Estimates for ideal, clean interfaces

When MoP(0001) (P-6m2) grown on Ni$_3$Si(110) (Pm-3m) is calculated with estimated r2SCAN+rVV10, the ideal work of separation (W$_{sep}$) is 4.75 J m⁻².

When SnF$_3$(100) (Fm-3m) grown on PtGeSe(010) (Pca2$_1$) is calculated with estimated r2SCAN+rVV10, the ideal work of separation (W$_{sep}$) is 0.44 J m⁻².

When Er(10-10) (P6$_3$/mmc) grown on Mg(10-10) (P6$_3$/mmc) is calculated with estimated r2SCAN+rVV10, the ideal work of separation (W$_{sep}$) is 1.81 J m⁻².

We ran estimated r2SCAN+rVV10 on TiIr$_3$(110) (Pm-3m) grown on CuBSe$_2$(101) (I-42d) (remark: this method failed a lab check: work of separation) and found that its ideal work of separation (W$_{sep}$) is 2.65 J m⁻².

We ran estimated r2SCAN+rVV10 on Cu$_2$HgSiSe$_4$(010) (Pmn2$_1$) grown on NaBr(100) (Fm-3m) and found that its ideal work of separation (W$_{sep}$) is 0.25 J m⁻².

We ran estimated r2SCAN+rVV10 on CuInO$_2$(01-12) (R-3m) grown on Na$_2$O(111) (Fm-3m) and found that its ideal work of separation (W$_{sep}$) is 0.62 J m⁻².

When PtGe$_2$(101) (Pnnm) grown on CuAu(101) (P4/mmm) is calculated with estimated r2SCAN+rVV10, the ideal work of separation (W$_{sep}$) is 2.18 J m⁻².

When V(111) (Im-3m) grown on ZrGe$_2$(001) (Cmcm) is calculated with estimated r2SCAN+rVV10, the ideal work of separation (W$_{sep}$) is 3.54 J m⁻².

We ran estimated r2SCAN+rVV10 on NbGe$_2$(10-11) (P6$_2$22) grown on Cr(110) (Im-3m) and found that its ideal work of separation (W$_{sep}$) is 3.4 J m⁻².

We ran estimated r2SCAN+rVV10 on Ti$_3$Se$_4$(10-10) (P6$_3$/m) grown on LaBi(100) (Fm-3m) and found that its ideal work of separation (W$_{sep}$) is 1.14 J m⁻².

When FeS$_2$(100) (Pa-3) grown on ZnAl$_2$Se$_4$(100) (I-4) is calculated with estimated r2SCAN+rVV10, the ideal work of separation (W$_{sep}$) is 0.54 J m⁻².

We ran estimated r2SCAN+rVV10 on Pm-3m ScPt(110) on Pnnm CuSe2(101) and found that its ideal work of separation (W$_{sep}$) is 2.41 J m⁻².